Estimated by a model fitted to DFT

formula	theory	remark	work of separation [J/m²]
SrGa2Te4 (010) with a Nb4O5 (201) overlayer	ML-r²SCAN+rVV10	this method failed a lab check: work of separation	1.09
Ag (111) with a TaNi2 (112) overlayer	ML-r²SCAN+rVV10	-	2.61
BaMg2As2 (0001) with a cubic ZnS (111)B overlayer	ML-r²SCAN+rVV10	-	1.13
HfB12 (110) with a V2GaC (0001) overlayer	ML-r²SCAN+rVV10	-	5.17
AlGaN2 (100) [wurtzite (11-20)] with a Zr2InN (0001) overlayer	ML-r²SCAN+rVV10	this method failed a lab check: work of separation	3.45
Ir (001)/SrO (110) interface	ML-r²SCAN+rVV10	this method failed a lab check: a work of adhesion's change between two substrates	1.84
ZnGeP2 (101) with a CaF2 (110) overlayer	ML-r²SCAN+rVV10	-	0.61
AlSb (100) with a V2B3 (010) overlayer	ML-r²SCAN+rVV10	this method failed a lab check: work of separation	2.78